| Crystal | Symmetry | Method | Result |
|---|---|---|---|
| C16H20FeO10 | No. 2 | ML-r²SCAN+rVV10 shifted to the HSE06 gap | refractive index at 589 nm 1.8 |
| Ba1 Ni2 O1 Sb2 Sr1 | No. 107 | ML-r²SCAN+rVV10 | elastic constant (C11) 117 GPa |